Properties predicted by machine learning for known or invented materials (not first-principles results):

## RbCu2Au8 (space group R-3c)
ML-DFT-PBEsol results
electrical resistivity at 300 K: 11.0 μΩ·cm

## Au(111) on Ti-ended Ti5Si3(10−11) (Mn5Si3 structure)
ML-r2SCAN+rVV10 results
remark: this method failed a lab check
interfacial work of separation: 3.35 J/m²

## Mg5B3O9F (space group Pnma), N_O center, in the growth that favours it most
ML-r2SCAN with HSE06 band edges results
remark: further charges may be stable
formation energy (E_F = E_g/2): 2.11 eV

## In0.4375Al0.5625As0.875Sb0.125/In0.75Al0.25As0.75P0.25 heterojunction, (110) orientation, at the in-plane lattice constant of InP
ML-HSE06 + SOC results
remark: this method failed a lab check
conduction band offset of In0.75Al0.25As0.75P0.25 with respect to In0.4375Al0.5625As0.875Sb0.125: -0.28 eV